In place of calculations or measurements, all entries below give a machine-learned model's estimate of what the named method would yield. Some random noise has been added.

The binding energy for the Sc interstitial paired with H at an interstitial site at nearest-neighbour distance in diamond (remark: all defects neutral), according to estimated HSE06, is 4.2 eV.
This section concerns the Li_W substitutional defect as a nearest neighbour of O at a site normally held by S in monolayer WS2, whose binding energy (separated minus paired, all defects neutral) in estimated HSE06 is 0.99 eV.
Density functional theory with estimated HSE06 puts the neutral-pair binding energy for the nearest-neighbour configuration of Au at a site normally held by W and substitutional H on the Se site in bulk 2H-WSe2 at about 1.8 eV.
The pairwise binding energy obtained with estimated HSE06 for the first-neighbour pair formed by a single Sc interstitial and Sn occupying one Ce site in CeO2 (Fm-3m) (remark: all defects neutral) is 1.3 eV.
Applied to substitutional C on the O site and a vacancy left by a missing Sc atom in adjacent positions in the Sc2O3 lattice, estimated HSE06 gives the pair binding energy (energy of the isolated neutral defects minus that of the neutral pair) as about 4.8 eV.
Applied to the first-neighbour pair formed by the Ag_i defect and a single In vacancy in In2O3 (remark: all defects neutral), estimated HSE06 gives the pair binding energy as 6.0 eV.
The estimated HSE06 functional places the association energy (energy released on pairing, with all species neutral) for H occupying one O site and a vacancy on the Si sublattice on neighbouring sites in HfSiO4 at 5.18 eV.
With exchange and correlation described by estimated HSE06, the defect-pair binding energy for N at an interstitial site and Te occupying one N site in adjacent positions in the wurtzite AlN lattice (remark: all defects neutral) is about 3.2 eV.
In the case of monoclinic ZrO2 with substitutional Ru on the Zr site sitting right next to the Mo-on-Zr substitution, the pairing energy (isolated neutral defects minus neutral pair, positive if bound) from estimated HSE06 is 1.3 eV.
What does estimated HSE06 give for the neutral-pair binding energy (positive when the pair is more stable than its separate neutral parts) of a defect pair in quartz-type GeO2 with the Zr_i defect next to Ba on the Ge sublattice? 8.25 eV.
Modelling a defect pair in zinc-blende BAs with Zn occupying one B site next to a single Ti interstitial with estimated HSE06, one finds that the binding energy (cost of moving the two defects far apart, all species neutral) is 1.9 eV.
Estimated pair binding energy (neutral charge states, negative if unbound) for Ru substituting for B paired with a single Mo interstitial at nearest-neighbour distance in BAs (estimated HSE06): 1.1 eV.
Question: For the S_O substitutional defect as a nearest neighbour of Br at a site normally held by O in rutile SnO2 (remark: all defects neutral), what is the pairwise binding energy in estimated HSE06? Answer: 0.0 eV.
